Values estimated by a neural network for materials that may not exist (not first-principles results)

Te5PSe2 [I4/mmm] | ML-r²SCAN+rVV10 | mass density: 6.01 g/cm³
Sr3PdTe4 [C2/m] | ML-r²SCAN | mass density: 5.33 g/cm³
Mg2ScO2(BO3) [P2/m] | ML-r²SCAN | mass density: 3.35 g/cm³
Cr5B2 [P4/mbm] | ML-r²SCAN | mass density: 6.71 g/cm³
Ge3SbRhSe8 [Cc] | ML-r²SCAN+rVV10 | mass density: 5.34 g/cm³
NiBi2O4 [Cmc21] | ML-r²SCAN+U | mass density: 8.65 g/cm³
Cs2RaTa4In2SnO17 [I-4] | ML-r²SCAN+rVV10 | mass density: 7.55 g/cm³
C8H10Br2MnN4O2 [C2/c] | ML-r²SCAN+rVV10 | mass density: 2.23 g/cm³
Mg5As2Te2 [Pbam] | ML-r²SCAN+rVV10 | mass density: 3.82 g/cm³
Pd24FeP7Te32 [P1] | ML-r²SCAN+rVV10 | mass density: 7.73 g/cm³
Y3Ni4Zn4 [Immm] | ML-r²SCAN | mass density: 6.86 g/cm³
Rb2GaGeMo4Se11 [P-1] | ML-r²SCAN+rVV10 | mass density: 5.28 g/cm³
BaAg3Y9 [C2/m] | ML-r²SCAN | mass density: 5.23 g/cm³
Na2Ge2TaNbO10 [Pna21] | ML-r²SCAN | mass density: 4.87 g/cm³
SrSi2Ga8 [I4/mmm] | ML-r²SCAN | mass density: 5.28 g/cm³
Hf6Mg3Sc2Al3 [I4/mcm] | ML-PBEsol | mass density: 7.63 g/cm³